At the ML-HSE06+SOC level, the interface of Ge with In0.125Al0.875As0.5625Sb0.4375, (110) orientation, at the in-plane lattice constant of MgS0.875Se0.125 shows an estimated bandgap of the first layer of 0.6 eV.

At the ML-DFT-r2SCAN level, CaMgZr8In8Co2Rh2 (Cm) shows a ρλ product along the least favorable axis of 78 ×10⁻¹⁶ Ω m².

According to ML-DFT-r2SCAN, AlCuSi2 (I4/mmm) has a modulus of the electron spin polarization P(EF) of 2 %.

At the ML-DFT-r2SCAN level, Ti5Al2In3Fe5Ni5 (F-43m) shows a mass per unit volume of 7.3 g cm⁻³.